Output of a DFT surrogate:

Calculations on the (112) surface of RuTeO4 [I41md] (from the bulk band edges) with ML-r2SCAN+U yield an ionization energy of 5.42 eV.